Surrogate-model predictions

compound	theory	remark	W_sep [J/m2]
P6322 Ni3N(10-11) on I41/amd Sn(101)	ML-predicted r2SCAN+rVV10	-	3.32
tetragonal Ba3In2O6(001)/cubic PrN(100) junction	ML-predicted r2SCAN+rVV10	-	0.72
P63/mmc Ta2AlC(0001) on F-43m GaAs(111)A	ML-predicted r2SCAN+rVV10	this method failed a lab check: work of separation	2.93
C15 ZrW2(100)/orthorhombic Ti6Ge5(010) junction	ML-predicted r2SCAN+rVV10	-	4
I4/mmm NbGa3(001) on Pm-3m PdCu3(100)	ML-predicted r2SCAN+rVV10	-	3.99
Ag(001) on O-ended PdCoO2(0001) (delafossite structure)	ML-predicted r2SCAN+rVV10	this method has passed no lab check, and failed one on pairs that react	2.55
half-Heusler DyNiSb(100)/rhombohedral NaRhO2(10-14) junction	ML-predicted r2SCAN+rVV10	-	2.24
Pnma SrRuO3(010) on Pm-3m FeNi3(100)	ML-predicted r2SCAN+rVV10	-	3.49
tetragonal InGaSb2(100) [zincblende (110)]/hexagonal LiO(11-20) junction	ML-predicted r2SCAN+rVV10	-	0.72
tetragonal MnGa(001)/hexagonal LiPd(0001) junction	ML-predicted r2SCAN+rVV10	-	3.53
LiYF4(112) (scheelite type) with a TiN(001) overlayer	ML-predicted r2SCAN+rVV10	this method failed a lab check: a work of adhesion's change between two substrates	1.02
fcc Cu(100)/C15 MgCu2(100) junction	ML-predicted r2SCAN+rVV10	-	3.27
fcc Pd(110)/monoclinic Sr2Ru3O10(10-1) junction	ML-predicted r2SCAN+rVV10	-	2.24
bcc V(111)/cubic TiN(100) junction	ML-predicted r2SCAN+rVV10	-	3.79
trigonal SrGeTeO6(11-20)/rock-salt LiF(100) junction	ML-predicted r2SCAN+rVV10	-	0.64
CsCl-type TbZn(110)/cubic InP(110) junction	ML-predicted r2SCAN+rVV10	this method failed a lab check: work of separation	1.87
ThO2(110) (fluorite type) with a Pd(001) overlayer	ML-predicted r2SCAN+rVV10	this method failed a lab check: a work of adhesion's change between two substrates	1.47
cubic V3Si(110)/tetragonal ZrAl3(001) junction	ML-predicted r2SCAN+rVV10	-	3.76
hexagonal Ru(0001)/cubic YbHg(110) junction	ML-predicted r2SCAN+rVV10	-	3.06
tetragonal Ti5Si4(100)/rhombohedral MgAl2Se4(0001) junction	ML-predicted r2SCAN+rVV10	this method failed a lab check: work of separation	0.51
L12 CuAu3(110)/hexagonal PtSb(10-10) junction	ML-predicted r2SCAN+rVV10	-	2.12
hexagonal LiO(10-12)/cubic PbS(100) junction	ML-predicted r2SCAN+rVV10	-	0.9
Pnma MoO3(100) on Fd-3m Si(100)	ML-predicted r2SCAN+rVV10	-	3.74
PbFCl-type LaSF(101)/cubic ZnSe(100) junction	ML-predicted r2SCAN+rVV10	-	0.81
PuBr3-type DyCl3(001)/orthorhombic BaNb2O6(001) junction	ML-predicted r2SCAN+rVV10	-	0.44
orthorhombic Rb2S3(100)/cubic Cu3VS4(110) junction	ML-predicted r2SCAN+rVV10	-	0.83
hexagonal Re(0001)/hexagonal LaGa2(0001) junction	ML-predicted r2SCAN+rVV10	-	3.69
TiSi2-type RuAl2(001)/orthorhombic GeSe(100) junction	ML-predicted r2SCAN+rVV10	-	1.04
orthorhombic Cu2SnTe3(010)/orthorhombic Pb3O4(100) junction	ML-predicted r2SCAN+rVV10	this method failed a lab check: work of separation	0.37
I4/mcm Fe2B(101) on R-3m CuInO2(01-12)	ML-predicted r2SCAN+rVV10	this method failed a lab check: work of separation	1.55
rhombohedral NiS(11-20)/zircon-type NbBO4(100) junction	ML-predicted r2SCAN+rVV10	this method failed a lab check: work of separation	0.96
tetragonal ZnP2(001)/cubic CsHgF3(100) junction	ML-predicted r2SCAN+rVV10	-	1.24